Estimates for ideal, clean interfaces

| Formula | Method | Remark | Work of separation [J/m²] |
|---|---|---|---|
| P4132 Mo3Al2C(100) on Pm-3m TmAu(100) | estimated r²SCAN+rVV10 | - | 3.57 |
| CdTe(111)B with a Mg(0001) overlayer | estimated r²SCAN+rVV10 | this method failed a lab check: work of separation | 0.68 |
| c-BN(110) with a Ta2C(10-10) overlayer | estimated r²SCAN+rVV10 | this method failed a lab check: work of separation | 2.53 |
| I41/amd Sn(110) on Fm-3m Na2S(110) | estimated r²SCAN+rVV10 | this method failed a lab check: work of separation | 0.49 |
| P63/mmc Zr(0001) on Fm-3m Co2FeSi(100) | estimated r²SCAN+rVV10 | - | 4.37 |
| Fe3Al2Si4(010) with a PdCu3(110) overlayer | estimated r²SCAN+rVV10 | - | 4.02 |
| Na2PtO2(011) with a LaMg2(111) overlayer | estimated r²SCAN+rVV10 | this method failed a lab check: work of separation | 1.11 |
| CaCN2(01-12) with a ZnGeN2(010) overlayer | estimated r²SCAN+rVV10 | - | 0.98 |
| ZrTe2(0001) with a NbAu2(11-20) overlayer | estimated r²SCAN+rVV10 | - | 1.14 |
| Pnnm NiSb2(010) on P63/mmc Co(0001) | estimated r²SCAN+rVV10 | - | 2.01 |
| Pd(001)/MgCO3(10−14) (calcite type) stack | estimated r²SCAN+rVV10 | this method failed a lab check: a work of adhesion's change between two substrates | 0.67 |
| TiO(20-1) with a Ta(100) overlayer | estimated r²SCAN+rVV10 | - | 2.86 |
| CaGa4O7(20-1) with a Bi(0001) overlayer | estimated r²SCAN+rVV10 | this method failed a lab check: work of separation | 0.52 |
| CaMg2N2(0001) with a CdBr2(0001) [4H polytype] overlayer | estimated r²SCAN+rVV10 | - | 0.28 |
| P63/mmc RhTe(10-10) on P4/nmm BaZrN2(001) | estimated r²SCAN+rVV10 | this method failed a lab check: work of separation | 0.64 |
| P63/mmc RhTe(10-10) on Cmcm CaAg(001) | estimated r²SCAN+rVV10 | - | 1.68 |
| Pm-3m TiIr3(111) on P6/mmm SrAg5(0001) | estimated r²SCAN+rVV10 | - | 3.05 |
| TiAl(101)/GeO2(100) (rutile structure) stack | estimated r²SCAN+rVV10 | this method failed a lab check: a work of adhesion's change between two substrates | 3.54 |
| Os(0001)/SrO(110) (rock salt type) stack | estimated r²SCAN+rVV10 | this method failed a lab check: a work of adhesion's change between two substrates | 1.28 |
| TaB(010) with an Ag(111) overlayer | estimated r²SCAN+rVV10 | - | 3.21 |
| BaTe2(112) with a Nb(110) overlayer | estimated r²SCAN+rVV10 | this method failed a lab check: work of separation | 2.12 |
| YH2(111) with a TbMg(110) overlayer | estimated r²SCAN+rVV10 | - | 1.45 |
| I4/m Ti4O5(100) on I4122 CdAs2(100) | estimated r²SCAN+rVV10 | this method failed a lab check: work of separation | 1.44 |
| Rb2TeCl6(111) with a Sb(0001) overlayer | estimated r²SCAN+rVV10 | this method failed a lab check: work of separation | 0.24 |
| Cs2S3(010) with a ZrW2(100) overlayer | estimated r²SCAN+rVV10 | this method failed a lab check: work of separation | 2.57 |
| P63/mmc Ta2GaC(0001) on P63/mmc Pt2B(0001) | estimated r²SCAN+rVV10 | - | 5.33 |
| LaSeF(10-14) with a BaNbO3(100) overlayer | estimated r²SCAN+rVV10 | this method failed a lab check: work of separation | 1.22 |
| Fm-3m Ni(111) on Fm-3m Pb(110) | estimated r²SCAN+rVV10 | - | 2.3 |
| Cu(111) on HfO2(001) (baddeleyite structure) | estimated r²SCAN+rVV10 | this method failed a lab check: a work of adhesion's change between two substrates | 1.07 |
| Cd(0001)/BN(110) (zinc blende structure) stack | estimated r²SCAN+rVV10 | this method failed its lab check | 0.64 |
| P42/nmc Nb4O5(201) on R-3m RbTmO2(0001) | estimated r²SCAN+rVV10 | this method failed a lab check: work of separation | 0.35 |
| Fm-3m NbC(100) on R-3m CaCN2(01-12) | estimated r²SCAN+rVV10 | this method failed a lab check: work of separation | 0.8 |